gallium vanadate (space group Cmcm), point defect Si(V) | ML-r2SCAN with HSE06 band edges (remark: further charges may be stable) | (-1/0) CTL above the VBM 1.70 eV
BaGe2Pd (space group Pmmn) | ML-r2SCAN+rVV10 | modulus of rigidity 23.3 GPa
junction between β-Ga2O3 and β-Ga1.75Al0.25O3 (substrate: β-Al1.5Ga0.5O3(−201)) | an ML model of a dielectric-dependent hybrid with spin–orbit coupling (remark: this method failed a lab check) | valence band step from β-Al0.25Ga1.75O3 to β-Ga2O3 0.03 eV
indium(III) sulfide(100) surface (space group Pnma) | ML-r2SCAN+rVV10 | valence band maximum below the vacuum level 6.67 eV
NSe9 (space group C2/m) | ML-r²SCAN | bulk modulus 13.6 GPa
CsNa2P3O9 (space group P21/c) | ML-r2SCANh | estimated band-gap energy 6.76 eV
C2PtSc4 (space group Cmcm) | ML-r²SCAN | estimated band-gap energy 0.00 eV
non-crystalline Se-Ga-As (20 at.% Ga and 12 at.% As, balance Se) | ML-HSE06 (remark: a learned potential made the glass) | estimated band gap excluding tail states 1.97 eV
junction between PbTiO3 and KNbO3 (substrate: NdScO3(001)) | an ML model of a dielectric-dependent hybrid with spin–orbit coupling (remark: this method failed a lab check) | valence band step from KNbO3 to PbTiO3 0.91 eV
Al3Ca8Fe5O20(1-10) surface (space group P1) | ML-r2SCAN+U+rVV10 | valence band maximum below the vacuum level 4.57 eV
ZnSe/InP on GaAs(001) | ML-HSE06 with spin–orbit coupling (remark: this method failed a lab check) | valence band step from InP to ZnSe -0.57 eV
Pnma Ni2Si(001) on top of F-43m InP(110) | ML-r2SCAN+rVV10 (remark: this method failed a lab check) | work of separation 2.03 J m-2